Approximate values from a learned model for possibly hypothetical materials:

CaMgO2 (Pnma)
functional: ML-r²SCAN
hole polaron binding: 336 meV